Formula; Space group; Case; Method; Remark; Result
F-43m TmNiSb(110) on F-43m AlP(110); -; -; ML-r2SCAN+rVV10; this method failed a lab check; work of separation 1.51 J m-2
NaV4Co3H6; P3m1; -; ML-r2SCAN; -; ρ(300 K) 60 micro-ohm cm
UTl2InSb3S8; P-1; -; ML-r2SCAN+rVV10; -; predicted bandgap 0.72 eV
CuS/GaN(10-10); -; -; ML-r2SCAN with HSE06 band edges; this method failed a lab check; Schottky barrier to the conduction band 1.32 eV
silver indium selenide (AgInSe2); Pna21; -; ML-r2SCANh; without LO-TO splitting; maximum zone-center phonon frequency (no LO-TO splitting) 217 cm-1
stack with a mixed oxide of tantalum (75%) and barium (25%) between amorphous SiO2 and amorphous HfO2; -; -; ML-r2SCAN; "a learned potential made the glass; this method failed a lab check; the HfO2 is largely crystalline"; ΔV_th -0.550 V
PtRh2S4; Fd-3m; -; ML-HSE06; -; predicted bandgap 0.00 eV
rhenium (Re); P63/mmc; dilute Si impurity; ML-r2SCAN; -; E_sol relative to the pure solute element 0.02 eV
Sc2WO6; P212121; nitrogen incorporated on the oxygen sublattice (N_O); ML-HSE06; further charges may be stable; acceptor ionization energy (1-/0) 2.03 eV
amorphous Si64Y36 oxynitride with 66% N; -; -; ML-r2SCAN; a learned potential made the glass; static dielectric constant ε_0 13.0
AgZn2InS4; Cm; -; ML-r2SCAN+rVV10; -; κ_L (avg., isotopically pure, 300 K, r2SCAN-BTE) 2.20 W m⁻¹ K⁻¹
Sr3Cu3Ga; C2/m; -; ML-r2SCAN; -; formation energy -0.14 eV atom⁻¹